yttrium chromate(V) (YCrO4) [I4122, #98], (100)-oriented surface, from the bulk band edges
functional: ML-r2SCAN+U
ionization potential: 5.80 eV

TiVGeN [P-3m1], (0001) surface
functional: ML-DFT (r2SCAN)
surface energy: 2.19 J/m²

Sr3Sb4F26 [P1]
functional: ML-r2SCAN and r2SCAN+rVV10
static permittivity: 6.04

La2Fe2In (114) surface [Immm, #71]
functional: an ML model of the study of adsorption in HSE06+D4 (starting from r2SCAN's structures)
adsorption energy of CO by HSE06+D4: -2.47 eV